Neural-network predictions (not calculations)

Calculations on Ra3Ga3N5(1 0 -1) surface [P-1] (from the bulk band edges) with ML-HSE yield a VBM depth below vacuum of 2.38 eV.
Calculations on tin disulfide(0 0 1) surface [I-42d] (from the bulk band edges) with ML-HSE yield a VBM depth below vacuum of 7.24 eV.